Machine-learning estimates for materials that may not exist:

| Formula | Symmetry | Case | Theory | Remark | Result |
|---|---|---|---|---|---|
| amorphous Fe79Co12B9 | - | - | ML-r2SCAN meta-GGA | a learned potential made the glass | mass density ρm 7.6 g/cm³ |
| Im-3m Mo(100) on P21/m In6S7(100) | - | - | ML-r2SCAN+rVV10 with HSE06 band edges | this method failed a lab check | ΦBn 0.2 eV |
| Cu₂MgTi₂Ta₂O₁₂ | #48 | - | ML-r2SCAN+U | - | modulus of rigidity (G) 105 GPa |
| GdZr21Sc7B11 | P3m1 | - | ML-GGA-PBEsol | - | E_f -0.3 eV per atom |
| cubic Rh₂P (110)/orthorhombic InS (010) Schottky contact, lattice match 2 | - | - | ML-r2SCAN+rVV10 with HSE06 band edges | this method failed a lab check | ΦBn 0.9 eV |
| RbK₂TbAs₂O₈ | #164 | (01-12) surface, from the bulk band edges | ML-HSE06 hybrid DFT | 4f levels left out | IP 7.2 eV |
| TaOF3 | P-1 | - | ML-HSE06 hybrid DFT | - | high-frequency dielectric constant 2.6 |
| ordered Hg₀.₅Mg₀.₅Se | #33 | Se antisite on the Hg site | ML-DD-RSH-CAM | further charges may be stable | (0/+) CTL above the VBM 0.8 eV |
| GdGaO3 | P63/mmc | - | ML-r2SCAN meta-GGA | without LO-TO splitting | highest optical phonon frequency at Γ 710 cm-1 |
| Sr2CaSi4B2O14 | P21 | - | ML-r2SCAN meta-GGA | - | static dielectric constant ε0 8 |
| B₇Mo | #229 | Mo and B on each other's sites, charge: 0 | ML-r2SCAN meta-GGA | - | formation energy of a close antisite pair 5.3 eV |
| AlGaN₂ (0001) with a BaGe overlayer | - | - | ML-r2SCAN with HSE06 band edges | this method failed a lab check | ΦBn 0.7 eV |
| Sr3As4 | Fdd2 | Ni on As's site | ML-HSE06 hybrid DFT | further charges may be stable | acceptor ionization energy (-/0) 0.6 eV |
| ZnS (001) with a Ti₃Ga overlayer | - | - | ML-r2SCAN meta-GGA | - | interface energy -0.3 J/m2 |
| Pt₄BP | #15 | - | ML-r2SCAN meta-GGA | - | plasma energy ħω_p 4.0 eV |
| amorphous Al57Hf29B14 oxide | - | - | ML-r2SCAN+rVV10 | a learned potential made the glass | mass density ρm 5.3 g/cm³ |
| Na₂CuZnF₆ | #14 | - | ML-r2SCAN meta-GGA | without LO-TO splitting | highest optical phonon frequency at Γ 524 cm-1 |
| MnNb₈Mo₃O₃₂ | #1 | - | ML-HSE06 hybrid DFT | - | predicted band gap Eg 2.3 eV |
| SnScBrO₆ | #12 | - | ML-r2SCAN meta-GGA | - | conduction-band effective mass 0.7 m_0 |
| HgTa₄O₁₁ | #46 | - | ML-r2SCAN+U | - | hole eff. mass 3 m_0 |
| In0.25Ga0.75As0.1875Sb0.8125/GaAs0.3125Sb0.6875 on GaSb(001) | - | - | ML-HSE06+SOC | this method failed a lab check | electron barrier from In₀.₂₅Ga₀.₇₅As₀.₁₈₇₅Sb₀.₈₁₂₅ into GaAs₀.₃₁₂₅Sb₀.₆₈₇₅ 0.0 eV |
| tetragonal K₂MgH₄ (001) grown on cubic Ge (100) | - | - | ML-r2SCAN+rVV10 with HSE06 band edges | - | hole barrier from K₂MgH₄ into Ge -2.7 eV |
| CsCdF3 | Pm-3m | F migration by the interstitial mechanism, charge: -1, path: the easiest | ML-r2SCAN on a learned potential's paths | - | migration energy 0.2 eV |
| amorphous La0.6Nb0.4O1.9 on Si | - | - | ML-r2SCAN with hybrid band edges | a learned potential made the glass; this method failed a lab check | conduction-band offset ΔEc (La₀.₆Nb₀.₄O₁.₉ relative to Si) 1.3 eV |